Estimates, from a fitted model

Columns: ML-estimated energy gap [eV]; ML-estimated Debye temperature [K]; ML-estimated modulus of compression [GPa]
K3SmAs2S7.84Se0.16 is 2.17 200 18.8
AgBi(TiSe$_{3}$)$_{2}$ is 0.42 189 49.0
Ba3ReO5Cl1.99I0.01 is 1.89 224 48.9
aluminum titanium oxide (Al$_{2}$Ti$_{2}$O$_{7}$) is 3.91 680 155
C$_{0.96}$Sn$_{0.04}$ is 3.92 1301 259
Li2ZrSeO6 is 4.15 585 119
Nd$_{3}$ONS$_{2}$ is 2.37 289 78
Cd$_{3}$(SI)$_{2}$ is 2.61 153 28.3
potassium gadolinium selenide (KGdSe$_{2}$) is 3.10 226 38.0
iron zinc oxide (Fe$_{1.9}$Zn$_{0.1}$O$_{3}$) is 2.15 563 198
europium bismuth tungsten sulfide (EuBiW$_{2}$S$_{9}$) is 1.45 200 36.7
zinc cadmium telluride (Zn$_{0.94}$Cd$_{0.06}$Te) is 2.22 220 49.5
TeS$_{3}$ is 1.99 175 14.3
Tm$_{0.95}$Sb$_{0.05}$PO$_{4}$ (space group I4$_{1}$/amd, no. 141) is 7.66 496 151
Cs$_{2}$InAs$_{2}$S$_{7}$ is 2.31 175 17.0
CoCu$_{2}$SnMoSe$_{6}$ is 0.77 219 49.0
Ge$_{2}$Sb$_{2}$Te$_{2}$S$_{3}$ is 0.95 204 37.1
cadmium copper iodide (CdCu$_{2}$I$_{4}$) is 2.80 129 20.3
Sr2Mn3O8 is 1.73 472 128
S(PO4)Cl is 5.08 264 15.4
NaGa$_{0.05}$Al$_{0.95}$S$_{2}$O$_{8}$ is 7.87 493 44.3
neodymium tantalum niobium oxide (NdTa$_{0.1}$Nb$_{0.9}$O$_{4}$) is 4.59 408 146
aluminum silver selenide (AlAg$_{8}$Se$_{6}$) is 0.96 156 51
zinc cadmium phosphide (Zn$_{0.34}$Cd$_{2.66}$P$_{2}$) is 0.79 233 65